Estimates, from a fitted model

Columns: ML-estimated thermal conductivity [W/m·K]; ML-estimated bulk modulus K [gigapascals]; ML-estimated θ_D [K]
Mg0.21Fe1.79SiO4 | 2.95 146 539
Ag2CdGeSe4 | 0.55 49.5 179
P0.01V0.99O1.01 | 11.8 189 606
NaGaSe2 | 1.62 30.9 207
Ag3Tl2La3Te9 | 0.59 34.4 159
ZnSi0.92Ge0.08P2 | 18.2 93 463
Te3CrSn | 1.20 33.2 181
trigonal Cr0.25Ti0.7Cu0.3S2 (P-3m1) | 1.40 72 352
CrSb1.36P0.64 | 3.56 100 340
CsAg2F3 | 0.471 33.7 157
HgS0.05Te0.95 | 1.02 44.8 137
LaTeHO4 | 1.34 52 283
Ga6CaSiTe6S6 | 0.87 36.1 225
ReCo2O4 | 4.68 177 398
orthorhombic Zn0.9Sn0.1S (Pnma) | 3.07 66 322
Ag2MnPb3S8 | 0.56 47.7 182